Within ML-r²SCAN, the Nb6 Pd1 Re1 (221) surface (Pm-3) is found to have a WF of 3.82 eV.
Within ML-r²SCAN, the Bi2 Mn3 S2 (301) surface (I213) is found to have a WF of 4.23 eV.